A fitted model's guesses for known or invented materials (not first-principles results):

ML-r2SCAN with HSE06's shift run on non-crystalline Bi–Al–Sr–La–O (21.6 at.% Bi, 12.6 at.% Al, 3.7 at.% Sr, 2.9 at.% La and 59.3 at.% O) (remark: a learned potential made the glass; this method failed a lab check) finished: estimated E_Tauc = 3.4 eV
ML-DFT-HSE06 run on TlHCO₂ (thallous formate) [Pnna], lead incorporated on the thallium sublattice (Pb_Tl) (remark: further charges may be stable) finished: (1+/0) level relative to the valence band maximum = 3.5 eV